Estimates from a network trained on simulations for known or invented materials.

Ag2ZrTe3 (space group P21/m) by ML-r²SCAN+rVV10 shifted to the HSE06 gap → 589 nm birefringence 0.74
Hf10N11Na2 (space group P-4m2, tetragonal) by ML-r2SCAN → modulus of elasticity in tension 328 GPa
Pr4SnGe3 (space group P-31m) by ML-r2SCAN → vm 2.70 km/s
Gd2BiO2 (space group I4/mmm) by ML-r2SCAN → Debye temperature 243 K